strontium ruthenium oxide SrRuO₄ [I4₁/a, #88]; ML-HSE06; predicted electronic band gap 2.33 eV
magnesium calcium chloride MgCaCl₄ [P2/c, #13]; ML-GW (G₀W₀@HSE06); predicted electronic band gap 9.01 eV
K₂OsO₂Br₄ [I4/mmm, #139]; ML-HSE06; predicted electronic band gap 2.87 eV
sodium silver fluoride NaAgF₆ [P3̄1c, #163]; ML-HSE06; predicted electronic band gap 3.63 eV